ML-r²SCAN predicts that Pb and Zr on each other's sites in Pb2ZrO4 (space group I41/a) (charge: 0) has an E$_{f}$ (close antisite pair) of 1.76 eV. ML-DD-RSH-CAM gives P on Se's site in Cu2AlBSe4 (space group I-4) (remark: further charges may be stable) a (0/1−) thermodynamic transition level above the valence band edge of 1.00 eV. ML-HSE06 + SOC predicts that GaSb/In0.625Al0.375As0.75Sb0.25 on InP(001) (remark: this method failed a lab check) has a conduction-band edge of In$_{0.625}$Al$_{0.375}$As$_{0.75}$Sb$_{0.25}$ above that of GaSb of -0.49 eV. ML-r²SCAN predicts that a (010)-oriented Sc$_{6}$Ta$_{2}$C$_{7}$ surface (space group C2/m) has a surface formation energy of 1.69 J m⁻². ML-evGW0 predicts that CdInAlTe$_{4}$ (space group I$\bar{4}$) has a predicted band-gap energy of 2.42 eV. ML-r²SCAN with HSE06 band edges gives TiSb2 on Si(001), with segregated Ga (remark: this method failed a lab check) an electron injection barrier of 0.45 eV. an ML model of the study of a defect (r²SCAN, against HSE06's band edges, with one trapped carrier's self-interaction removed) predicts that F on O's site in BaTiO3 (space group R3m) (remark: further charges may be stable) has a defect formation energy E$_{f}$ (E$_{F}$ at midgap, most favorable chemical potentials) of -1.44 eV. ML-r²SCAN, quasi-harmonic to first order gives SrLa$_{2}$O$_{2}$F$_{4}$ (space group I4/mmm) an α$_{V}$/3 at room temperature (r2SCAN) of 15.1 ppm/°C. ML-r²SCAN on a learned potential's paths gives Co migration by the vacancy mechanism in Si3Co20B6 (space group Fm-3m) (path: the easiest) a migration barrier of 1.85 eV. ML-r²SCAN+rVV10 with HSE06 band edges predicts that ZnSnO$_{3}$(11$\bar{2}$0) [R3c]/CaO$_{2}$(001) [I4/mmm] has a valence-band edge of ZnSnO$_{3}$ above that of CaO$_{2}$ of -1.26 eV. ML-r²SCAN+rVV10 with HSE06 band edges predicts that NbAs(001) [I4$_{1}$md]/Sb$_{2}$S$_{3}$(101) [Pnma] (remark: this method failed a lab check) has an electron injection barrier of 0.94 eV. ML-r²SCAN+rVV10 predicts that C15H10Ba2 (space group P-1) has a conduction-band effective mass of 1.85 m0. ML-r²SCAN gives the (21-31) surface of ScPdSi (space group P-62m) a work function φ of 4.00 eV. ML-r²SCAN+rVV10 gives amorphous B$_{0.75}$Ge$_{0.15}$Te$_{0.1}$O$_{1.625}$ (remark: a learned potential made the glass) a dens. of 2.68 g/cm³. ML-r²SCAN predicts that Th$_{3}$Zr$_{3}$As$_{2}$N$_{6}$ (space group C2/m) has a conduction-band effective mass of 0.43 m0. ML-r²SCAN gives the crystalline MoTiN$_{2}$–a-HfO$_{2}$ interface (remark: a learned potential made the glass; this method failed a lab check) an eWF of 3.83 eV.